Machine-learning estimates, not calculations

{"compound": "monoclinic ZrO₂", "system": "Fᵢ–I(O) complex", "method": "ML-predicted hybrid DFT (HSE06)", "pairing energy (isolated defects minus complex) for (I(O)-Fᵢ)³⁺ formed from I(O)³⁺ + Fᵢ⁰ [eV]": 1.33}
{"compound": "HfO2", "space_group": "P21/c", "system": "N migration by the interstitial mechanism, monoclinic, charge +3", "method": "ML-hybrid DFT (HSE06)", "migration barrier [eV]": 1.87}
{"compound": "wurtzite AlN", "space_group": "P6₃mc", "system": "Kᵢ–C(N) complex", "method": "ML-predicted hybrid DFT (HSE06)", "pairing energy (isolated defects minus complex) for Fermi energy at mid-gap [eV]": 0.92}
{"compound": "diamond-cubic Ge", "space_group": "Fd3̄m", "system": "Pt(Ge)–Ga(Ge) complex", "method": "ML-estimated hybrid DFT (HSE06)", "pairing energy (isolated defects minus complex) for neutral pair from neutral constituents [eV]": 0.58}